Estimates for ideal, clean interfaces

Ti2O(10-10)/SnO2(101) junction | surrogate r2SCAN+rVV10 (remark: this method failed a lab check: work of separation) | work of separation 6.51 J/m²
Fm-3m AcH2(111) on P63/mmc Lu(10-11) | surrogate r2SCAN+rVV10 | work of separation 1.71 J/m²
Th3N4(0001)/YCuS2(001) junction | surrogate r2SCAN+rVV10 | work of separation 0.85 J/m²
I4/mcm CoSn2(110) on P-62m TaN(10-10) | surrogate r2SCAN+rVV10 | work of separation 2.4 J/m²